Machine-learning estimates, not calculations

Compound, Functional, Remark, Work of separation [J/m²]
Bi3Se4(0001)/Li3P(10-10), ML-estimated r2SCAN+rVV10, this method failed a lab check: work of separation, 0.28
Im-3m Cs(100) on Fm-3m Co2MnSn(100), ML-estimated r2SCAN+rVV10, -, 1.05